crystal; functional; remark; result
a-Hf0.7Ga0.3O1.35N0.34 deposited on SiGe; ML-r2SCAN with hybrid band edges; "a learned potential made the glass; this method failed a lab check"; conduction band offset (Hf0.7Ga0.3O1.35N0.34 relative to SiGe) 1.4 eV
Na3Sc2V3O12 garnet; ML-DFT-r2SCAN; -; bulk modulus K 82 GPa